Machine-learning estimates for materials that may not exist (not first-principles results)

Sr5Ge5Te8As4 in Pmna, #53 by ML-r²SCAN+rVV10 => shear modulus 19.3 GPa
(11-21) InPdGd surface in P-62m, #189 by ML-DFT (r2SCAN) => specific surface energy 1.10 J m-2
In2PdMg4 in Cmmm, #65 by ML-DFT (r2SCAN) => bulk modulus K 53 GPa
orthorhombic GeO2 in Pbca, Ho dopant on a Ge site, defect formation energy minimized over growth conditions by ML-r²SCAN with HSE06 band edges (remark: further charges may be stable) => formation energy (EF = Eg/2) 3.37 eV
amorphous Si74Sr26 oxide by ML-DFT (r2SCAN) (remark: a learned potential made the glass) => predicted band gap (tail states included) 4.32 eV
(10-15) Re3Mo2C surface in P6_3/mmc, #194 by ML-DFT (r2SCAN) => specific surface energy 3.14 J m-2
InAs0.875P0.125/CdS0.75Te0.25 on GaSb(001) by ML-HSE06 + spin-orbit coupling (remark: this method failed a lab check) => conduction band lineup (CdS0.75Te0.25 measured from InAs0.875P0.125) 0.41 eV
Sr6Ge5SeO15 in P21/c, Ni on Ge's site by ML-hybrid DFT (HSE06) (remark: further charges may be stable) => (0/1-) charge transition level above the VBM 0.88 eV
Mo2ReAs4 in C2/m, #12 by ML-DFT (r2SCAN) => bulk modulus K 156 GPa
AgGaSe2O8 in C2/m, #12 by ML-hybrid DFT (HSE06) => ε_inf 3.05
(310) Zn3Au2Pt surface in C2/c, #15 by ML-DFT (r2SCAN) => work function Φ 4.76 eV
AlZnAgTe3 in Cm, #8 by ML-r²SCAN+rVV10 => direction-averaged phonon thermal conductivity of the isotopically pure crystal at room temperature from the Boltzmann transport equation with r2SCAN 3.05 W m⁻¹ K⁻¹
Mn in P4_132, #213, dilute Sb impurity by ML-DFT (r2SCAN) => heat of solution ΔH_sol from the pure element -0.15 eV
Cu2HgSiSe4 in Pmn21, (010) surface, from the bulk band edges by ML-DFT (r2SCAN) => E_vac − E_VBM 4.99 eV
bcc Mo, dilute Pd impurity by ML-DFT (r2SCAN) => heat of solution ΔH_sol from the pure element 0.95 eV
SrAg2Au3 in P6/mmm by ML-DFT (r2SCAN) => plasma frequency 6.11 eV
glassy In26.87Pb13.22Mg1.71Nb0.85O57.36 by ML-r²SCAN+rVV10 (remark: a learned potential made the glass) => tensile modulus 63 GPa
cubic SnTe(100) deposited on rhombohedral RhF3(0001) by ML-r²SCAN+rVV10 with HSE06 band edges => valence band lineup (SnTe measured from RhF3) 2.18 eV
BaMg2P2O8 in Cm, #8 by ML-DFT (r2SCAN) => electron effective mass 0.51 m0
Bi9AgMo26 in P6_3/mcm, #193 by ML-r²SCAN+rVV10, quasi-harmonic to first order => mean linear thermal expansion coefficient at room temperature from r2SCAN 8.0 ppm/°C
Pt(100)/monolayer Bi2Te3 contact by ML-r²SCAN+rVV10 with HSE06 band edges (remark: this method failed a lab check) => Schottky barrier to the conduction band -0.44 eV
β-AlIn0.5Ga0.5O3/β-AlIn0.25Ga0.75O3 on β-Al0.75In0.5Ga0.75O3(−201) by an ML model of a dielectric-dependent hybrid + spin-orbit coupling (remark: this method failed a lab check) => valence band lineup (β-AlIn0.5Ga0.5O3 measured from β-AlIn0.25Ga0.75O3) 0.23 eV
(11-1) PbLa3O surface in C2, #5 by ML-DFT (r2SCAN) => work function Φ 2.74 eV
Ca2SCl2 in R-3m, (0001) surface by ML-r²SCAN+rVV10 => E_vac − E_VBM 7.45 eV
tetragonal Nb3Si(100) on top of cubic SrO(100) by ML-r²SCAN+rVV10 (remark: this method failed a lab check) => work per unit area to separate the interface into two free surfaces 1.46 J m-2
(20-3) Zn2SbAs3 surface in C2, #5 by ML-r²SCAN+rVV10 => specific surface energy 0.71 J m-2
tetragonal MoSi2(001) on top of bcc Cr(100) by ML-r²SCAN+rVV10 (remark: this method failed a lab check) => work per unit area to separate the interface into two free surfaces 3.89 J m-2
Al2Nb3Mn3Hf3Ge in P1, #1 by ML-r²SCAN, quasi-harmonic to first order => mean linear thermal expansion coefficient at room temperature from r2SCAN 8.6 ppm/°C
GaAs0.6875P0.3125/AlP0.8125Sb0.1875 heterostructure, (110) orientation, at the in-plane lattice constant of GaAs by ML-HSE06 + spin-orbit coupling (remark: this method failed a lab check) => valence band lineup (GaAs0.6875P0.3125 measured from AlP0.8125Sb0.1875) 0.36 eV
Os3Sb in Pm-3n, #223 by ML-DFT (r2SCAN) => bulk modulus K 288 GPa
In0.125Ga0.875As/Al0.1875Ga0.8125As0.9375Sb0.0625 heterostructure, (001) orientation, at the in-plane lattice constant of InAs0.0625P0.9375 by ML-HSE06 + spin-orbit coupling (remark: this method failed a lab check) => valence band lineup (In0.125Ga0.875As measured from Al0.1875Ga0.8125As0.9375Sb0.0625) 0.02 eV
ScPd on InAlAs2(001) by ML-r²SCAN with HSE06 band edges (remark: this method failed a lab check) => Schottky barrier to the conduction band 0.32 eV